Properties predicted by machine learning for materials that may not exist (not calculations):

## Ta3VMn4 [P4/mmm]
ML-r²SCAN results
log moment slope with log volume: 3.37

## LaYMg2Ni8 [R3m]
ML-r²SCAN results
log moment slope with log volume: 2.85

## CaCr3Fe12B4S14O19 [C2/m]
ML-r2SCAN+U results
log moment slope with log volume: 0.18

## V25Fe18SiB24 [Imm2]
ML-r²SCAN results
log moment slope with log volume: 2.69

## V2Cr2Si7Ge [Pm]
ML-r²SCAN results
log moment slope with log volume: 5.63

## NiCuO2 [Cmcm]
ML-r²SCAN results
log moment slope with log volume: 0.22

## Y2Ni4InPd3 [P-4m2]
ML-r²SCAN results
log moment slope with log volume: 3.66

## Rb3LaMo2O9 [Cc]
ML-r2SCAN+U results
log moment slope with log volume: 0.07

## BaCrGe3 [P63/mmc]
ML-r²SCAN results
log moment slope with log volume: 1.11

## Ho3NiGaS7 [P63]
ML-r²SCAN results
remark: 4f moments left out
log moment slope with log volume: 0.12

## C18H12P2NiO2 [P21/c]
ML-r2SCAN+rVV10 results
log moment slope with log volume: 0.03

## CoNb2(V2O7)3 [P21/c]
ML-r2SCAN+U results
log moment slope with log volume: -0.02